Estimated by a model fitted to DFT

ML-estimated r2SCAN+rVV10 predicts that P6/mmm BaAg5(10-10) on Pm-3m ZrRu(100) has a separation work of 2.7 J/m2.

ML-estimated r2SCAN+rVV10 predicts that indium nitride (11-20) on Ca4P2O(101) has a separation work of 1.64 J/m2.

ML-estimated r2SCAN+rVV10 predicts that magnesium fluoride (100) on BaMg2As2(10-11) has a separation work of 0.47 J/m2.

ML-estimated r2SCAN+rVV10 predicts that TiGa3(001) on Sr2ZnN2(110) (remark: this method failed a lab check: work of separation) has a separation work of 2.04 J/m2.

ML-estimated r2SCAN+rVV10 gives the anti-CdI2-structured tantalum hemicarbide (01−11)–iridium(001) interface (remark: this method has passed no lab check, and failed one on pairs that react) an ideal work of separation (W_sep) of 5.4 J/m2.

ML-estimated r2SCAN+rVV10 gives molybdenum disilicide (110) on dititanium oxide (0001) a separation work of 4.73 J/m2.

ML-estimated r2SCAN+rVV10 predicts that SrTl(100) on titanium hydride (101) has a separation work of 1.18 J/m2.

ML-estimated r2SCAN+rVV10 gives LaRh(010) on lanthanum borate (100) (remark: this method failed a lab check: work of separation) a separation work of 1.15 J/m2.

ML-estimated r2SCAN+rVV10 gives A15 tungsten(100) on platinum(II) sulfide (101) (remark: this method failed a lab check: work of separation) a separation work of 3.54 J/m2.

ML-estimated r2SCAN+rVV10 gives Fm-3m TaN(100) on F-43m InAs(100) (remark: this method failed a lab check: work of separation) a separation work of 1.44 J/m2.

ML-estimated r2SCAN+rVV10 gives potassium phosphide (10-10) on Ba5Nb4O15(0001) a separation work of 1 J/m2.

ML-estimated r2SCAN+rVV10 gives Mn2Au(001) on sodium chloride (100) (remark: this method failed a lab check: work of separation) a separation work of 0.42 J/m2.